Estimates from a network trained on simulations for real and hypothetical materials (not first-principles results).

Within ML-r2SCAN+rVV10, Rb3BeI5 (space group I4/mcm) is found to have a m_dh* of 3.27 mₑ. F16H18O6 (space group P-1) was studied in ML-r2SCAN+rVV10, where its m_dh* equals 20.3 mₑ. monoclinic hafnium(IV) fluoride was studied in ML-r²SCAN, where its m_dh* equals 7.5 mₑ. CaCrSiO5 (space group C2/c) was studied in ML-r2SCAN+U, where its m_dh* equals 4.3 mₑ.